Estimates, from a fitted model

# ML-estimated volume per atom [Å³]
Rb4W5Cl2O16 = 17.3
FLiO₃Se = 13.8
FeNi₂.₆Pt₀.₄ [#221] = 11.7
F₄RbTb = 16.5
Al₁.₅Ga₀.₅NiTm = 17.0
Ba₂C₂Ga₄N₂O₉ = 14.1
H₆NiO₅P₂ = 10.2
ZrSn [Fm-3m] = 23
Ba2Sc2Co4O11 = 11.7
Br₃NbS = 28
InSe₆Sr₂Ta = 27
Rh₃ScSi = 14.5
MgO₄Rb₆ = 22
GeNa₂O₄Sr = 14.1
Ba₂CdTl₇ [#62] = 31
Cr₃NdO₁₂Rb₃ = 17.5
B₅H₁₆O₁₁Rh₄V = 9.2
Rb₀.₅Na₁.₅MgC₂O₆ = 11.4
NdAlCuO4 = 11.0
FeSbOF = 15.7
MgSb₂ = 30
Ga₂Te₂.₄Se₀.₆H₆O₁₂ = 11.3
B₄FeNi₄ = 8.4
PbSn2 = 30